Estimates for ideal, clean interfaces

compound; functional; remark; ideal work of separation [J/m2]
rutile IrO₂ (100)/cubic Rb₂S (110); surrogate r²SCAN+rVV10; this method failed a lab check: work of separation; 1.3